Predictions of a model fitted to DFT for known or invented materials (not first-principles results).

Calculations on trigonal Ba2GeRhSrZn (P-31m) with ML-DFT (r2SCAN) yield a D_calc of 4.48 g/cc.

Calculations on Na2Se2O5 (P1) with ML-DFT (r2SCAN) yield a D_calc of 3.40 g/cc.

With ML-DFT (r2SCAN), we obtain for rhombohedral CrMn4Co10Ge5 (chromium manganese cobalt germanide) (R-3m) a D_calc of 8.87 g/cc.

Calculations on monoclinic As2Ni2O7 (P21/c) with ML-DFT (r2SCAN) yield a D_calc of 5.03 g/cc.

With ML-r²SCAN+rVV10, we obtain for monoclinic BaLaY2Se4 (barium lanthanum yttrium selenide) (P2/m) a D_calc of 5.87 g/cc.

Calculations on monoclinic MnO19Sn7SrTi (Pm) with ML-DFT (r2SCAN) yield a D_calc of 6.08 g/cc.

Calculations on Ba3SrMg2Te2O12 (Cc) with ML-DFT (r2SCAN) yield a D_calc of 6.14 g/cc.

Calculations on hexagonal Ho6RhSb2 (holmium rhodium antimonide) (P-62m) with ML-DFT-PBEsol yield a D_calc of 9.7 g/cc.

With ML-DFT (r2SCAN), we obtain for orthorhombic HfKMn3RuSb (Ima2) a D_calc of 6.59 g/cc.

With ML-DFT (r2SCAN), we obtain for tetragonal Ti4CuAg intermetallic (P4/mmm) a D_calc of 6.18 g/cc.

Calculations on trigonal CsMnKCl6 (cesium manganese potassium chloride) (P312) with ML-r²SCAN+U+rVV10 yield a D_calc of 2.44 g/cc.

With ML-DFT (r2SCAN), we obtain for NiLa5Rh6 (Cmmm) a D_calc of 9.1 g/cc.

Calculations on orthorhombic Ta6Ir5Pd intermetallic (Immm) with ML-DFT (r2SCAN) yield a D_calc of 18.8 g/cc.

With ML-r²SCAN+rVV10, we obtain for GeNbSbO6 (P3) a D_calc of 5.41 g/cc.

With ML-DFT (r2SCAN), we obtain for Hf3O4 (P-1) a D_calc of 11.2 g/cc.

With ML-HSEsol, we obtain for orthorhombic CdMg3SeSr9Te12 (P212121) a D_calc of 4.93 g/cc.

Calculations on orthorhombic ZrTiB4 (zirconium titanium boride) (Pmn21) with ML-DFT (r2SCAN) yield a D_calc of 5.34 g/cc.

With ML-DFT (r2SCAN), we obtain for rhombohedral O6RbTl3 (R-3c) a D_calc of 8.25 g/cc.

With ML-DFT (r2SCAN), we obtain for YTaRu3OsZn2 (R3m) a D_calc of 11.8 g/cc.

With ML-DFT (LDA), we obtain for LiPd3H2 (Cmmm) a D_calc of 9.2 g/cc.

Calculations on Ti2Cu2O3 (C2/m) with ML-DFT (r2SCAN) yield a D_calc of 5.53 g/cc.

With ML-DFT (r2SCAN), we obtain for monoclinic NaCaFe2Si (sodium calcium iron silicide) (C2) a D_calc of 3.24 g/cc.

Calculations on orthorhombic LuScO3 (lutetium scandium oxide) (Pnma) with ML-hybrid DFT (HSE06) yield a D_calc of 7.44 g/cc.

Calculations on tetragonal Ag2Au12Li4Ni3Pt (P4/mmm) with ML-DFT (r2SCAN) yield a D_calc of 14.5 g/cc.